Wherever a method is named below, the value is a machine-learned estimate of what it would give, not a calculation or measurement. Some random noise has been added.

For the Ta_i defect directly beside substitutional H on the Sb site in GaSb, we find the surrogate HSE06 association energy (energy released on pairing, with all species neutral) to be 2.0 eV.
Surrogate HSE06 | a complex of one vacancy and one Te and one C on adjoining lattice sites in silicon (remark: all defects neutral) | total cluster binding energy | 3.4 eV
Result for the first-neighbour pair formed by the Ge_Si substitutional defect and an extra Pd atom between lattice sites in SiC (F-43m) (remark: all defects neutral), surrogate HSE06 level, pair binding energy: 0.70 eV.
At the surrogate HSE06 level, the binding energy (cost of moving the two defects far apart, all species neutral) for interstitial Pt and substitutional Hf on the Si site side by side in silicon is about 2.13 eV.
At the surrogate HSE06 level, the pair binding strength (energy by which the neutral pair lies below its separate neutral constituents) for a vacancy left by a missing Ti atom immediately neighbouring an interstitial B atom in anatase TiO2 is 6.46 eV.
The work of separation (relaxed separated slabs minus the joined interface, per unit area, with the impurity on its preferred side) obtained with surrogate r2SCAN+rVV10 for the Cr(110)-on-anti-CdI2-type Ta2C(01-11) interface carrying Mg at 0.57 monolayer coverage (remark: this method has passed no lab check, and failed one on pairs that react) is 2.0 J/m2.
Surrogate HSE06 | one Zn atom in place of a host B atom next to substitutional Mg on the B site in BN (P63/mmc) | neutral-state binding energy | 0.64 eV
Applied to CeO2 containing the Cr_Ce substitutional defect and an interstitial Zr atom as nearest neighbours, surrogate HSE06 gives the neutral-pair binding energy as 3.17 eV.
Applied to substitutional Y on the Ge site paired with Hf on the Ge sublattice at nearest-neighbour distance in Ge (Fd-3m), surrogate HSE06 gives the defect-pair binding energy (all species neutral, positive for attraction) as 2.2 eV.
For a complex of Ca substituting for Ge and one Al atom in place of a host Si atom at nearest-neighbour separation in SiGe, ordered as zinc blende (the real alloy is random), the pair dissociation energy (energy needed to split the neutral pair into isolated neutral defects) expected from surrogate HSE06 is 1.08 eV.
